Sc₂GeAs [Cmcm, orthorhombic] by ML-r2SCAN meta-GGA => bulk elastic modulus 92 GPa
VS3 [P21/m] by ML-r2SCAN+D4 => bulk elastic modulus 36.7 GPa
W3Fe7S2 [P3m1] by ML-r2SCAN meta-GGA => bulk elastic modulus 130 GPa
Ba₃MgCo₂O₈ [P3̄m1, trigonal] by ML-r2SCAN+U => bulk elastic modulus 84 GPa
La₂ScAl₃ [P6̄m2, hexagonal] by ML-r2SCAN meta-GGA => bulk elastic modulus 59 GPa
Y2Zr3N4 [P21/c] by ML-r2SCAN+rVV10 => bulk elastic modulus 181 GPa
VGe₈Mg [R3m, rhombohedral] by ML-r2SCAN meta-GGA => bulk elastic modulus 69 GPa
ZrMn₂Ga₄ [I4/mmm, tetragonal] by ML-r2SCAN meta-GGA => bulk elastic modulus 100 GPa
CaGaSiN₃ [P2₁, monoclinic] by ML-r2SCAN meta-GGA => bulk elastic modulus 165 GPa
Y2Cu3Zn8Al6 [R-3m] by ML-DFT (PBEsol) => bulk elastic modulus 102 GPa
Nd2InPb2 [P6/mmm] by ML-r2SCAN meta-GGA => bulk elastic modulus 56 GPa
barium hexafluoroplatinate [R3̄, rhombohedral] by ML-r2SCAN meta-GGA => bulk elastic modulus 45.8 GPa
Ca₃Cr₂₀PdPt₈ [P3̄m1, trigonal] by ML-r2SCAN meta-GGA => bulk elastic modulus 107 GPa
Ca₂HfCrC₂N₂ [P6₃/mmc, hexagonal] by ML-r2SCAN meta-GGA => bulk elastic modulus 166 GPa
CdIn₂Ge₂ [P3̄m1, trigonal] by ML-r2SCAN+rVV10 => bulk elastic modulus 54 GPa
RhCuZnGa [F4̄3m, cubic] by ML-r2SCAN meta-GGA => bulk elastic modulus 166 GPa
FrMo(SO₄)₂ [P3̄, trigonal] by ML-r2SCAN+U => bulk elastic modulus 25.3 GPa
Tb₂Mn₃Fe₃Ge₇ [P2₁/m, monoclinic] by ML-r2SCAN meta-GGA => bulk elastic modulus 95 GPa
Mg₂In₂Te₅ [C2, monoclinic] by ML-r2SCAN+rVV10 => bulk elastic modulus 27.6 GPa
Ca₆Si₃Ag₈Ge [P3m1, trigonal] by ML-r2SCAN meta-GGA => bulk elastic modulus 59 GPa
SrV3Cu2Sn2Ir [Pm-3n] by ML-r2SCAN meta-GGA => bulk elastic modulus 106 GPa
Ca₂IrPtSn₄ [Amm2, orthorhombic] by ML-r2SCAN meta-GGA => bulk elastic modulus 77 GPa
MnSnO₄ [P2/c, monoclinic] by ML-r2SCAN+U => bulk elastic modulus 218 GPa
Y₄Sc₇Ti [Pmmm, orthorhombic] by ML-r2SCAN meta-GGA => bulk elastic modulus 48.7 GPa
Pb₂NbSe₂ [P2₁2₁2, orthorhombic] by ML-r2SCAN meta-GGA => bulk elastic modulus 50.4 GPa
Zr2SiSn [P21/m] by ML-r2SCAN meta-GGA => bulk elastic modulus 122 GPa
FeScSe₃ [Fmm2, orthorhombic] by ML-r2SCAN+rVV10 => bulk elastic modulus 46.3 GPa
In₁₁Fe₂Sn₄Sb₂Pt₁₀ [P4/mmm, tetragonal] by ML-r2SCAN meta-GGA => bulk elastic modulus 111 GPa
La₄AlZn₄Ga [Cmmm, orthorhombic] by ML-r2SCAN meta-GGA => bulk elastic modulus 55 GPa
Ca6Ga5Ta [Cmmm] by ML-r2SCAN meta-GGA => bulk elastic modulus 42.4 GPa
Tl2Mg12Cd4SbAlSe18 [P1] by ML-r2SCAN meta-GGA => bulk elastic modulus 41.5 GPa
Zr₄Ni₄Ga₂SbAs [Pm, monoclinic] by ML-r2SCAN meta-GGA => bulk elastic modulus 144 GPa